Source of all values: a machine-learned model estimating the named method's output, not calculations or measurements. Some random noise has been added.

Q: What is the estimated r2SCAN interfacial work of separation for Co(0001) on Pt-ended delafossite-type PtCoO2(0001) with 0.56 ML of Cl trapped beneath the film (remark: not checked against measurements)? A: 1.3 J/m2.
Density functional theory with estimated r2SCAN puts the segregation energy (final minus initial energy as the dopant leaves the semiconductor interior for the best interface site) for an interstitial C atom at the interface of Si(110) with an overlayer of NiP3 (remark: an idealized interface) at about -1.75 eV.
For a system consisting of the Sn(100)/B-ended aluminium diboride-type ScB2(0001) interface with F at a coverage of 0.50 ML (remark: not checked against measurements), the estimated r2SCAN work of separation after relaxation is 0.86 J/m².
As for a layer of Ag(001) on a substrate of SiO2(0001) (quartz structure) with an amount of F equivalent to 1.08 ML sandwiched between them (remark: this method failed a lab check: a work of adhesion's change between two substrates), the relaxed work of separation with estimated r2SCAN+rVV10 comes out at 0.3 J/m².
The value we adopt for the estimated r2SCAN work of separation (relaxed, with the impurity staying on whichever surface gives the lower energy) of Pb(111) on molybdenum disilicide-type MoSi2(001) with 5.9 atoms/nm² of F where the two meet (remark: not checked against measurements) is 0.51 J/m².
If estimated HSE06 is used for the Sb_Ga substitutional defect as a nearest neighbour of Bi on the O sublattice in β-Ga2O3 (remark: all defects neutral), the resulting defect-pair binding energy is about 0.84 eV.
Modelling SiGe, ordered as zinc blende (the real alloy is random) with Se at a site normally held by Ge sitting right next to Nb at a site normally held by Si with estimated HSE06, one finds that the pair stabilization energy (energy saved by combining two neutral defects into a neutral complex) is about 1.39 eV.
The value we adopt for the estimated r2SCAN interfacial segregation energy (energy at the preferred interface site, taking the semiconductor interior as zero) of As on the Ge sublattice located at the Ge(110)/Be boundary (remark: an idealized interface) is about -1.1 eV.
Method: estimated r2SCAN; property: relaxed work of separation; structure: the Cu(111)/lithium niobate-type LiNbO3(11-20) interface after the addition of 2.4 C atoms per square nanometre (remark: not checked against measurements); value: 0.8 J/m².
We report the estimated r2SCAN work of separation after relaxation for Tl(0001) on aluminium diboride-type MgB2(10-11) with Si at 8.7 atoms per nm² where the two meet (remark: not checked against measurements) as 0.8 J/m2.
When an interstitial Al atom directly beside Pt substituting for Ge in SiGe, ordered as zinc blende (the real alloy is random) is treated with estimated HSE06, the binding energy (neutral pair relative to its separate neutral parts, positive if bound) is 2.4 eV.
Q: What is the estimated r2SCAN+rVV10 relaxed adhesion energy (work per area to split the interface, minimized over which surface keeps the impurity) for Pt(111) on La-ended X1 oxyorthosilicate-type La2SiO5(010) with Cl at 4.8 atoms per nm² trapped beneath the film (remark: this method failed a lab check: a work of adhesion's change between two substrates)? A: 0.55 J/m2.
In the estimated HSE06 description of a dopant-vacancy complex of composition B4V in silicon with an extra O atom between lattice sites attached, the neutral-interstitial binding energy is about 1.5 eV.
According to estimated r2SCAN, the interfacial segregation energy for an interstitial Na atom at the boundary between SiGe(001) and a film of amorphous Y2O3 (remark: an idealized interface; a learned potential made the glass) equals -2.4 eV.
For the pair binding strength (energy by which the neutral pair lies below its separate neutral constituents) for a substitutional Cl atom next to Hf substituting for Si in Si (Fd-3m), the estimated HSE06 value is about 2.1 eV.
In estimated r2SCAN, the dopant segregation energy associated with a single Hf interstitial at the interface that Si(111) forms with ZrAs (relaxed from COD 9008970) (remark: an idealized interface) is -0.7 eV.
